Estimated by a model fitted to DFT

Formula; Method; Remark; Work of interfacial separation [J/m²]
P4/mbm Ta3B2(100)/P-3m1 Ag2BaS2(0001); ML-predicted r2SCAN+rVV10; this method failed a lab check: work of separation; 2.47
P42/mnm MoO2(101) on Pnma BaCu2S2(001); ML-predicted r2SCAN+rVV10; this method failed a lab check: work of separation; 1.09
Pm-3m SrTl(110)/I4/mmm Gd2BiO2(103); ML-predicted r2SCAN+rVV10; -; 1.23
Pm-3n Mo3Ge(111)/P6_3/mmc Re(10-10); ML-predicted r2SCAN+rVV10; -; 4.85
P6_3/m Nb3Se4(10-10)/P3_121 GeO2(01-11); ML-predicted r2SCAN+rVV10; this method failed a lab check: work of separation; 1.85
P6_3/mmc Zn(0001)/Ibam Ba2ZnBi2(010); ML-predicted r2SCAN+rVV10; this method failed a lab check: work of separation; 0.9
R-3m BaGeF6(01-12) on P-3m1 Nd2O3(01-11); ML-predicted r2SCAN+rVV10; -; 0.94
Fm-3m Ir(100) on P63/mmc Tm(10-10); ML-predicted r2SCAN+rVV10; -; 5.42
Pm-3m CuAu3(100) on P4/mmm CuAu(101); ML-predicted r2SCAN+rVV10; -; 2.72
Pm-3n Nb3Pt(110)/Pnnm CuSe2(010); ML-predicted r2SCAN+rVV10; -; 3.89
Fm-3m HfB12(111)/P-6m2 InSe(0001); ML-predicted r2SCAN+rVV10; this method failed a lab check: work of separation; 0.4
I4/mcm Ta5Si3(110)/F-43m InP(110); ML-predicted r2SCAN+rVV10; this method failed a lab check: work of separation; 2.66
P2_12_12 Pd7Se4(100)/Cmc2_1 Zn2PN3(100); ML-predicted r2SCAN+rVV10; this method failed a lab check: work of separation; 1.48
Fm-3m MgO(100) on Fdd2 Sr3As4(010); ML-predicted r2SCAN+rVV10; -; 0.43
F-43m InP(110)/Pnma LaScO3(100); ML-predicted r2SCAN+rVV10; -; 1.29
P63/mmc Ta4AlC3(0001) on R-3m Bi2GeTe4(0001); ML-predicted r2SCAN+rVV10; this method failed a lab check: work of separation; 2.06
P21/c Pd7Se2(10-1) on Fm-3m ScSe(100); ML-predicted r2SCAN+rVV10; -; 2.27
I4/mcm Nb5Si3(100)/Ia-3 Lu2O3(100); ML-predicted r2SCAN+rVV10; this method failed a lab check: work of separation; 2.2
Pnma ZrGe(001)/Pm-3m ScPd3(110); ML-predicted r2SCAN+rVV10; -; 2.92
P-4m2 InGaAs2(001) [zincblende (100)]/P6_3/mmc SrCuAs(10-10); ML-predicted r2SCAN+rVV10; -; 1.24
Pm-3m Ti3AlN(100) on Imma Zn2SnO4(010) [spinel (110)]; ML-predicted r2SCAN+rVV10; this method failed a lab check: work of separation; 3.69
Cc Cu2SiS3(010)/Fm-3m Rb2PbCl6(110); ML-predicted r2SCAN+rVV10; -; 0.48
P3_121 IrGe4(10-11)/P4/mmm TaRu(101); ML-predicted r2SCAN+rVV10; -; 3.35
Pnma Ni2Si(001) on Pnma YScO3(110); ML-predicted r2SCAN+rVV10; this method failed a lab check: work of separation; 1.37